# Learned estimates of DFT results for materials that may not exist

Within ML-r2SCAN, BaSr(CO3)2 (No. 11) is found to have a high-frequency dielectric constant of 2.77. Within ML-r2SCAN, In(HSeO3)(SeO3) (No. 9) is found to have an ε∞ (r2SCAN) of 3.23.